Estimates for ideal, clean interfaces

ML-estimated r2SCAN+rVV10 predicts that Al3Sc(111) on VC(001) (rock salt structure) (remark: this method has passed no lab check, and failed one on pairs that react) has a work of separation of 2.3 J m⁻².